Values estimated by a neural network for real and hypothetical materials (not calculations).

TaGa$_{2}$Cu$_{3}$SnTe$_{5}$ (Pmn2$_{1}$), (1 1 0) face by ML-r2SCAN+rVV10 => surface energy γ 0.40 J/m2
Mo$_{2}$O$_{4}$(P$_{2}$O$_{7}$) (Pnma), (1 1 0) face by ML-r2SCAN+U => surface energy γ 0.44 J/m2
Ta2Fe3Ge (P63/mmc), (21-30) surface by ML-r2SCAN+rVV10 => surface energy γ 2.95 J/m2
ThMn$_{2}$Co$_{3}$ (Cmmm), (1 0 0) face by ML-r²SCAN => surface energy γ 1.71 J/m2